Estimated by a model fitted to DFT

Task: estimate the estimated r2SCAN result for C diffusing interstitially in hexagonal aluminium nitride (space group #186) (wurtzite, neutral charge state).
Answer: migration barrier 1.72 eV